# Values estimated by a neural network for materials that may not exist (not simulated directly)

| Formula | Space group | Theory | Result |
|---|---|---|---|
| ZnBP3F14 | C2/c, no. 15 | ML-r2SCAN+U and HSE06 | clamped-ion dielectric permittivity ε(∞) 2.03 |
| SrNdCuFeO5 | P4mm | ML-r2SCAN+U and HSE06 | clamped-ion dielectric permittivity ε(∞) 4.83 |
| barium aluminum oxide Ba3Al2O6 | R-3m, no. 166 | ML-r2SCAN | r2SCAN electronic dielectric constant 3.36 |
| cesium manganese oxide CsMnO4 | Pnma, no. 62 | ML-HSE06 | clamped-ion dielectric permittivity ε(∞) 2.66 |
| Ca7AsH5N2 | Pm-3m, no. 221 | ML-r2SCAN and r2SCAN+rVV10 | clamped-ion dielectric permittivity ε(∞) 5.57 |
| Ca12HgO13 | I4/m | ML-HSE06 | clamped-ion dielectric permittivity ε(∞) 3.58 |
| Na6Mn2ZrO2F10 | I4/mmm, no. 139 | ML-PBEsol+U | clamped-ion dielectric permittivity ε(∞) 2.44 |
| SrTeO3·H2O | P21/c, no. 14 | ML-r2SCAN | clamped-ion dielectric permittivity ε(∞) 3.12 |
| Sr2CoO3I | P21/m, no. 11 | ML-r2SCAN+U and HSE06 | clamped-ion dielectric permittivity ε(∞) 4.40 |
| sodium strontium oxide Na2SrO2 | P-3m1, no. 164 | ML-r2SCAN | clamped-ion dielectric permittivity ε(∞) 3.07 |
| Hf2N2S | P63/mmc | ML-r2SCAN | clamped-ion dielectric permittivity ε(∞) 7.91 |
| NbO(PO4) | P4/n, no. 85 | ML-r2SCAN | r2SCAN electronic dielectric constant 3.81 |
| Bi2O2Se | P-3m1, no. 164 | ML-HSE06 | clamped-ion dielectric permittivity ε(∞) 9.7 |
| cobalt gallium titanium oxide CoGa2TiO6 | Ibca, no. 73 | ML-PBEsol+U | clamped-ion dielectric permittivity ε(∞) 5.34 |
| lanthanum scandium sulfide La3Sc5S12 | Ia-3d, no. 230 | ML-HSE06 | clamped-ion dielectric permittivity ε(∞) 5.95 |
| BaZnOS | P3m1, no. 156 | ML-r2SCAN | clamped-ion dielectric permittivity ε(∞) 4.56 |